Surrogate-model predictions for real and hypothetical materials (not calculations)

Crystal	Theory	Remark	Vth change [V]
a-SiO2/a-HfO2 (oxide layer: 75% Ag + 25% Nd)	ML-DFT (r2SCAN)	a learned potential made the glass; this method failed a lab check; the HfO2 is largely crystalline	-0.888
amorphous SiO2/HfO2 with an oxide layer of 50% Al and 50% Sc	ML-DFT (r2SCAN)	a learned potential made the glass; this method failed a lab check; the HfO2 is largely crystalline	-0.018
a-SiO2/a-HfO2 (oxide layer: 75% Ba + 25% P)	ML-DFT (r2SCAN)	a learned potential made the glass; this method failed a lab check; the HfO2 is largely crystalline	-1.180
a-SiO2/a-HfO2 (oxide layer: 75% Th + 25% Li)	ML-DFT (r2SCAN)	a learned potential made the glass; this method failed a lab check; the HfO2 is largely crystalline	-0.586
a-SiO2/a-HfO2 (oxide layer: 50% Ba + 50% Nd)	ML-DFT (r2SCAN)	a learned potential made the glass; this method failed a lab check; the HfO2 is largely crystalline	-1.039
a-SiO2/a-HfO2 (oxide layer: 75% Lu + 25% Nd)	ML-DFT (r2SCAN)	a learned potential made the glass; this method failed a lab check; the HfO2 is largely crystalline	-0.326
a-SiO2/a-HfO2 (oxide layer: 75% Mo + 25% Ca)	ML-DFT (r2SCAN)	a learned potential made the glass; this method failed a lab check; the HfO2 is largely crystalline	-0.419
a-SiO2/a-HfO2 (oxide layer: 50% Mg + 50% Na)	ML-DFT (r2SCAN)	a learned potential made the glass; this method failed a lab check; the HfO2 is largely crystalline	-1.038